Estimated by a model fitted to DFT

| formula | functional | remark | result |
|---|---|---|---|
| ZnO(112̄0) (wurtzite structure) covered by Ga(010) | estimated r2SCAN+rVV10 | this method failed a lab check: a work of adhesion's change between two substrates | interfacial cleavage energy 1.38 J m⁻² |
| Pm-3n Nb3Au(110) on P63/mmc Mg(0001) | estimated r2SCAN+rVV10 | - | work of separation (WoS) 2.63 J m⁻² |
| AgGaTe₂(110) on PbCl₂(101) | estimated r2SCAN+rVV10 | - | work of separation (WoS) 0.44 J m⁻² |
| La(111) on La2SiO5(100) (X1 oxyorthosilicate structure) | estimated r2SCAN+rVV10 | this method failed a lab check: a work of adhesion's change between two substrates | interfacial cleavage energy 1.28 J m⁻² |